Estimates from a network trained on simulations.

With ML-r2SCAN, we obtain for RuRhPt2 in R3m, No. 160 a hydrostatic bulk modulus of 287 GPa.

With ML-r2SCAN, we obtain for Ba2Mn3ZnGa4 in P-4m2, No. 115 a hydrostatic bulk modulus of 49 GPa.

Calculations on Ba3Sc2In3Ga2As10 in I4/mmm with ML-r2SCAN+rVV10 yield a hydrostatic bulk modulus of 56 GPa.

With ML-r2SCAN+rVV10, we obtain for BaLa3Te4 in R-3m a hydrostatic bulk modulus of 52 GPa.

With ML-r2SCAN, we obtain for MnRuIrP in F-43m, No. 216 a hydrostatic bulk modulus of 245 GPa.

With ML-r2SCAN+rVV10, we obtain for AgAl5Te4S4 in P-42m, No. 111 a hydrostatic bulk modulus of 39 GPa.

Calculations on TaSn3Pt2S2 in P2_1/m, No. 11 with ML-r2SCAN yield a hydrostatic bulk modulus of 86 GPa.

Calculations on La2Rh3Cu4 in Fmmm, No. 69 with ML-r2SCAN yield a hydrostatic bulk modulus of 122 GPa.

Calculations on Ba9Sr6Ti10Ge5O45 in P-3m1 with ML-r2SCAN yield a hydrostatic bulk modulus of 162 GPa.

With ML-r2SCAN, we obtain for Ba5TiSn4(BO3)10 in P-1, No. 2 a hydrostatic bulk modulus of 90 GPa.

With ML-r2SCAN+rVV10, we obtain for C6H4LiNO3 in C2/c, No. 15 a hydrostatic bulk modulus of 16 GPa.

Calculations on germanium selenide in P-6, No. 174 with ML-r2SCAN+rVV10 yield a hydrostatic bulk modulus of 21 GPa.

Calculations on H17C17BrO3 in P-1, No. 2 with ML-r2SCAN+rVV10 yield a hydrostatic bulk modulus of 10 GPa.

With ML-r2SCAN, we obtain for MnIr2Pt2RhW in P3m1, No. 156 a hydrostatic bulk modulus of 273 GPa.

Calculations on CaAg2MnS4 in I-42m, No. 121 with ML-r2SCAN yield a hydrostatic bulk modulus of 49 GPa.

With ML-r2SCAN, we obtain for Ti6NiMg5 in Cmmm, No. 65 a hydrostatic bulk modulus of 77 GPa.